Estimated by a model fitted to DFT

We ran ML-r²SCAN+rVV10 on rhombohedral RbErO2(0001) covered by fcc Pt(111) (remark: this method failed a lab check: work of separation) and found that its work of separation is 0.61 J m⁻².